- Pd2 Sn1 Ti2 (P4/mbm): ML-r2SCAN meta-GGA plasma frequency 3.05 eV
- Cd2 Ra1 Se4 Si1 (I222): ML-HSE06 with spin-orbit coupling where it matters, over all directions mean electron mass 0.36 electron masses
- P-3m1 MgAl2C2(0001) on Pm-3m CsPbF3(100), fit 3: ML-r²SCAN+rVV10 with HSE06 band edges valence offset (film less substrate) 1.47 eV
- amorphous 46.3Bi₂O₃·38.9Nb₂O₅·14.8TiO₂: ML-r²SCAN+rVV10 (remark: a learned potential made the glass) Young's modulus 61 GPa
- a-SiO₂/a-HfO₂ interface with Nb–Eu oxide interlayer (cation ratio 75:25): ML-r2SCAN meta-GGA (remark: a learned potential made the glass; this method failed a lab check; the HfO2 is largely crystalline) threshold shift -0.209 V
- SrMg2CuAs (I4mm): ML-r2SCAN meta-GGA bulk modulus 50.5 GPa
- amorphous 53MgO·47TiO₂: ML-r²SCAN+rVV10 (remark: a learned potential made the glass) formation energy -3.16 eV/atom
- W (Im3̄m), single ruthenium impurity atom: ML-r2SCAN meta-GGA heat of solution from its element 0.86 eV
- Al2 Pd1 Sr1 (Cmcm), neutral strontium monovacancy, Sr-rich: ML-r2SCAN meta-GGA defect formation energy 2.73 eV
- K4Ce2Mn2Ni2S13 (P4mm): ML-r2SCAN meta-GGA shear modulus 15.6 GPa
- InAlP (87.5% In)/AlAsSb (25% Sb) heterojunction, pseudomorphic on InAs(001): ML-HSE06 with spin–orbit coupling (remark: this method failed a lab check) electron barrier from the first layer into the second 0.29 eV
- Cl2 Ni2 O3 Te1 (P2₁/m): ML-r²SCAN+U and PBEsol+U static permittivity 8.7
- Ca3Po2S (Pm): ML-r²SCAN and r²SCAN+rVV10 static permittivity 13.3
- As1 Cd1 P1 Si1 (Cc), cadmium–silicon anti-site defect pair, charge: 0: ML-r2SCAN meta-GGA energy to exchange two nearby atoms 1.82 eV
- Sr2PdSi2O7 (P-421m): ML-r²SCAN+U energy of formation -2.84 eV per atom
- WNi₄ contact to 4H-SiC(0001̄): ML-r²SCAN with HSE06 band edges (remark: this method failed a lab check) electron barrier 1.33 eV
- GdRu4Sn4Sb2 (I-42m), (101) surface: ML-r2SCAN meta-GGA work function 4.24 eV
- Ba2 Mn1 O6 Ti1 (Fm3̄m), neutral manganese monovacancy, Mn-rich: ML-r2SCAN meta-GGA defect formation energy 9.68 eV
- amorphous Hf54Al33Zr13 oxynitride with 46% N: ML-r²SCAN+rVV10 (remark: a learned potential made the glass) Young's modulus 164 GPa
- a-La₀.₆Si₀.₄O₀.₇₄₆N₀.₆₃₆: ML-r²SCAN+rVV10 (remark: a learned potential made the glass) Young's modulus 92 GPa
- Cd1 Mn2 Sn3 Te6 (Cm), (010) face: ML-r2SCAN meta-GGA adsorption energy of F by r2SCAN -0.42 eV
- F3 Tl1 Zn1 (Pnma): ML-HSE06 hybrid DFT estimated band gap 4.78 eV
- Si₀.₅₃₁₂₅Ge₀.₄₀₆₂₅Sn₀.₀₆₂₅/Ge heterojunction, pseudomorphic on Si₀.₇₅Ge₀.₂₅(001): ML-HSE06 with spin–orbit coupling (remark: this method failed a lab check) hole barrier from the first layer into the second -0.41 eV
- Se2 V1 (P3̄m1), neutral vanadium monovacancy, V-rich: ML-r²SCAN+rVV10 defect formation energy 3.89 eV